According to ML-DFT-r2SCAN, KRa₅GdMg₅O₁₂ [#11] has a shear modulus of 39.2 GPa. At the ML-DFT-r2SCAN level, Y₃Rh₄In₂ [#12] shows a shear modulus of 32.5 GPa. At the ML-DFT-r2SCAN level, Sr₂IrPt₃Si₄ [#115] shows a shear modulus of 63 GPa. At the ML-DFT-r2SCAN level, Tb₂Zr₂O₅S₂ [#139] shows a shear modulus of 62 GPa. According to ML-DFT-r2SCAN, Ti₄CoN₂ [#63] has a shear modulus of 138 GPa. At the ML-DFT-r2SCAN level, Cu₂BiS₃ [#2] shows a shear modulus of 17.9 GPa. According to ML-DFT-r2SCAN, Mn₄Ir₃Al [#119] has a shear modulus of 91 GPa. At the ML-DFT-r2SCAN level, LaAu₂Zn₂ [#129] shows a shear modulus of 16.1 GPa. According to ML-DFT-r2SCAN, LiY₂S₃ [#62] has a shear modulus of 47.1 GPa. According to ML-r²SCAN+U, BaSrMo2O6 [I4/mmm] has a shear modulus of 88 GPa. At the ML-DFT-r2SCAN level, UIrGe₂ [#71] shows a shear modulus of 64 GPa. At the ML-DFT-r2SCAN level, Ti₇SnAu₂O₆ [#10] shows a shear modulus of 58 GPa. At the ML-r²SCAN+rVV10 level, La(SH)S [#14] shows a shear modulus of 18.6 GPa. At the ML-r²SCAN+U level, Co2Ti4O9 [Cc] shows a shear modulus of 73 GPa. At the ML-DFT-r2SCAN level, NaLiN₂H₄S₂Mg₆ [#4] shows a shear modulus of 29.0 GPa. At the ML-DFT-r2SCAN level, Sr₆V₃B₈O₂₂ [#220] shows a shear modulus of 51 GPa.